Q: What does ML-HSE06 on a learned potential's paths give for vacancy-mediated Gd self-diffusion in orthorhombic gadolinium scandium oxide (ion charge: 3, path: the easiest)?
A: The diffusion energy barrier is 3.62 eV.

Task: estimate the ML-HSE06 on a learned potential's paths result for vacancy-mediated Sr self-diffusion in Li₃O₂₁Sr₄Ti₃Zr [No. 14] (ion charge: 2, path: the easiest).
Answer: diffusion energy barrier 1.69 eV

Q: What does ML-r2SCAN on a learned potential's paths give for vacancy-mediated P self-diffusion in BaCuP [No. 198] (path: the easiest)?
A: The diffusion energy barrier is 1.59 eV.

Q: What does ML-HSE06 on a learned potential's paths give for vacancy-mediated Ge self-diffusion in Cs₂GeMgTe₄ [No. 5] (ion charge: 2, path: the easiest)?
A: The diffusion energy barrier is 0.89 eV.

Q: What does ML-r2SCAN+rVV10 on a learned potential's paths give for Mg migration by the interstitial mechanism in Mg6Bi3Sb [R-3] (charge: 2, path: the easiest)?
A: The diffusion energy barrier is 0.62 eV.

Q: What does ML-r2SCAN on a learned potential's paths give for vacancy-mediated Fe self-diffusion in Fe₇Ir [No. 225] (path: the easiest)?
A: The diffusion energy barrier is 0.70 eV.

Q: What does ML-r2SCAN on a learned potential's paths give for migration of the Si interstitial in ruthenium monosilicide (RuSi) [No. 187] (path: the easiest)?
A: The diffusion energy barrier is 0.83 eV.

Task: estimate the ML-r2SCAN+rVV10 on a learned potential's paths result for vacancy-mediated Se self-diffusion in platinum(IV) selenide (PtSe₂) [No. 194] (ion charge: -2, path: the easiest).
Answer: diffusion energy barrier 1.85 eV

Q: What does ML-HSE06 on a learned potential's paths give for vacancy-mediated Er self-diffusion in CrErHO₅ [No. 14] (ion charge: 3, path: the easiest)?
A: The diffusion energy barrier is 2.59 eV.

Task: estimate the ML-HSE06 on a learned potential's paths result for Sn migration by the vacancy mechanism in SnSb4Te4Se3 [P3221] (charge: 2, path: the easiest).
Answer: diffusion energy barrier 1.49 eV

Task: estimate the ML-r2SCAN+rVV10 on a learned potential's paths result for vacancy-mediated In self-diffusion in zinc-blende indium mononitride (ion charge: 3, path: the easiest).
Answer: diffusion energy barrier 1.74 eV

Task: estimate the ML-r2SCAN on a learned potential's paths result for O migration by the vacancy mechanism in LiRhO2 [Fd-3m] (charge: -2, path: the easiest).
Answer: diffusion energy barrier 1.24 eV

Q: What does ML-HSE06 on a learned potential's paths give for migration of the Ag interstitial in AgBeGaGeSe₅ [No. 8] (ion charge: 1, path: the easiest)?
A: The diffusion energy barrier is 0.17 eV.

Q: What does ML-r2SCAN on a learned potential's paths give for Y migration by the vacancy mechanism in Y7Fe3Ge2Pt4 [Aem2] (path: the easiest)?
A: The diffusion energy barrier is 1.02 eV.

Q: What does ML-HSE06 on a learned potential's paths give for vacancy-mediated Co self-diffusion in Ca₂CoO₆Po [No. 14] (ion charge: 2, path: the easiest)?
A: The diffusion energy barrier is 1.64 eV.

Task: estimate the ML-HSE06 on a learned potential's paths result for migration of the Tl interstitial in BiGe₅₂Tl [No. 160] (ion charge: 2, path: the easiest).
Answer: diffusion energy barrier 0.34 eV

Q: What does ML-r2SCAN on a learned potential's paths give for migration of the Ir interstitial in Al₃Ge₂Ir₄Li₆Si₉ [No. 162] (path: the easiest)?
A: The diffusion energy barrier is 1.31 eV.

Q: What does ML-r2SCAN on a learned potential's paths give for vacancy-mediated Al self-diffusion in Al₁₃Os₄ [No. 12] (path: the easiest)?
A: The diffusion energy barrier is 0.48 eV.

Task: estimate the ML-HSE06 on a learned potential's paths result for migration of the Ag interstitial in AgAuLa₂O₆ [No. 13] (ion charge: 2, path: the easiest).
Answer: diffusion energy barrier 0.52 eV

Task: estimate the ML-r2SCAN on a learned potential's paths result for vacancy-mediated O self-diffusion in magnesium titanium trioxide (MgTiO₃) [No. 148] (ion charge: -2, path: the easiest).
Answer: diffusion energy barrier 0.92 eV

Q: What does ML-r2SCAN+rVV10 on a learned potential's paths give for vacancy-mediated Bi self-diffusion in BiInNi [No. 216] (path: the easiest)?
A: The diffusion energy barrier is 1.36 eV.

Q: What does ML-r2SCAN+U on a learned potential's paths give for vacancy-mediated O self-diffusion in copper manganite (CuMn₂O₄) [No. 212] (ion charge: -2, path: the easiest)?
A: The diffusion energy barrier is 0.85 eV.

Q: What does ML-HSE06 on a learned potential's paths give for migration of the F interstitial in As₃Ba₅F [No. 140] (ion charge: -1, path: the easiest)?
A: The diffusion energy barrier is 0.56 eV.

Task: estimate the ML-r2SCAN on a learned potential's paths result for migration of the Mg interstitial in MgS₅SnSr₂ [No. 36] (ion charge: 1, path: the easiest).
Answer: diffusion energy barrier 0.64 eV